Machine-learning estimates, not calculations

According to ML-predicted r2SCAN+rVV10, the I4₁/a SrZnF₄(001)/Fm-3m KI(100) interface has a work of separation of 0.3 J m-2. At the ML-predicted r2SCAN+rVV10 level, I4/mcm Zr2Si(001) on P213 RhSi(100) shows a work of separation of 4.1 J m-2. At the ML-predicted r2SCAN+rVV10 level, the Cmcm ScGe(001)/P-42₁m BaS₃(100) interface (remark: this method failed a lab check: work of separation) shows a work of separation of 1.7 J m-2. At the ML-predicted r2SCAN+rVV10 level, the Pbam Y₄C₅(010)/Cmcm TaB(010) interface shows a work of separation of 4.2 J m-2. According to ML-predicted r2SCAN+rVV10, the Pm-3m NbRh₃(100)/Pm-3n Mo₃Ga(110) interface has a work of separation of 5.1 J m-2. According to ML-predicted r2SCAN+rVV10, the Cmcm HfSi₂(010)/Im-3m Li(111) interface has a work of separation of 2.4 J m-2. At the ML-predicted r2SCAN+rVV10 level, Fd-3m MgCu2(111) on P-3m1 BaMg2As2(0001) (remark: this method failed a lab check: work of separation) shows a work of separation of 1.5 J m-2. At the ML-predicted r2SCAN+rVV10 level, the Cmc2₁ MoP₂(010)/Cmcm TaB(010) interface shows a work of separation of 3.8 J m-2.